formula & symmetry & functional & shear modulus [GPa] \\
\hline
hexagonal La3Fe3Sn & P63/m & ML-r²SCAN & 22 \\
Rb3AlF6 & Fm-3m & ML-r²SCAN & 14 \\
monoclinic CdNiSn2O6 & C2/c & ML-r²SCAN & 49 \\
orthorhombic Sr5Zn & Cmmm & ML-r²SCAN & 8 \\
monoclinic Dy3NTe3 & P21/c & ML-r2SCAN+rVV10 & 27 \\
tetragonal Zr3IrZn2 & P4/mmm & ML-r²SCAN & 41 \\
LiCrTiO4 & Pnma & ML-r2SCAN+U+rVV10 & 95 \\
hexagonal HfNi3Rh3As4 & P-6m2 & ML-r²SCAN & 55 \\
Li2UPuN4 & I-4m2 & ML-r²SCAN & 62 \\
rhombohedral LiCoSiO4 & R3 & ML-r²SCAN & 41 \\
monoclinic NiAuSn2Bi4 & P21/m & ML-r2SCAN+rVV10 & 19 \\
tetragonal Ti6Al9Fe7Si2 & P-4m2 & ML-r²SCAN & 83 \\
GaP3N6 & Fdd2 & ML-r2SCAN+rVV10 & 106 \\
monoclinic ScPtGaGe & C2/m & ML-r²SCAN & 53 \\
monoclinic Y6Bi3Sb2Se & C2/m & ML-r2SCAN+rVV10 & 41 \\
orthorhombic Hf2ZrSnN & Cmcm & ML-r²SCAN & 68 \\
monoclinic Li3Ca2NbN4 & C2/c & ML-r2SCAN+rVV10 & 55 \\
triclinic Dy6AgBi2IrSe9 & P1 & ML-LDA & 31 \\
monoclinic Cs2K3PuO6 & C2/m & ML-r²SCAN & 20 \\
NiFeSi2O6 & P21/c & ML-r2SCAN+U & 60 \\
tetragonal CaPt2Ga2 & I4/mmm & ML-r²SCAN & 29 \\
BN2 & C2/c & ML-r²SCAN & 154 \\
hexagonal Eu18Ru3I2F4 & P63mc & ML-r2SCAN+rVV10 & 16 \\
tetragonal magnesium indium selenide & I-42m & ML-r²SCAN & 16 \\